Estimates, from a fitted model

# ML-estimated band gap [eV]; ML-estimated thermal conductivity [W/(m K)]; ML-estimated static dielectric constant ε_s
Ca2NdNbO6 is 3.9 1.9 28
CrCO3 is 3.3 10 7.9
BaLa2ZnTe5 is 1.3 0.63 18
In0.3Si0.7Sb is 0.47 4.3 21
Tb2Tc2Te7 is 0.11 1.0 21
FeEuGeSe4 is 1.6 1.1 14
Eu3Mn3Ag4S3F5 is 2.0 1.3 14
Rb2Te3SO13 is 2.7 1.7 12
Cs3P0.2Bi1.8Cl9 is 3.1 0.30 11
Rb5GeAs3 is 0.9 0.72 11
CsZn4In5Se9.6Te2.4 is 1.9 1.0 10
CuAl0.45Ga0.55O2 is 2.8 5.4 9
Al2Zn0.98Fe0.02O4 is 5.3 11 8
Rb2Hg3Se4 is 2.0 0.38 14
K12V4Ir3O22 is 1.4 1.5 8
RbIn2S7Br is 2.6 0.8 11